Surrogate-model predictions

We ran ML-HSE06 on Ni migration by the interstitial mechanism in SiC (space group F-43m) (3C, charge +1) and found that its migration barrier is 1.68 eV.
When diffusion of interstitial germanium in monoclinic zirconium oxide (space group P2_1/c) (q=+2) is calculated with estimated r²SCAN, the migration barrier is 2.9 eV.
We ran ML-HSE06 on diffusion of interstitial lanthanum in fluorite-type calcium difluoride (space group Fm-3m) (q=+3) and found that its migration barrier is 2.88 eV.
We ran estimated r²SCAN on vacancy-assisted diffusion of substitutional lithium on aluminum sites in zinc-blende aluminium arsenide (space group F-43m) (q=-5) and found that its migration barrier is 1.7 eV.